Co<sub>3</sub>Ni in P6<sub>3</sub>/mmc; ML-DFT (r2SCAN); fraction of incident sunlight absorbed by an opaque specimen: 30.7 %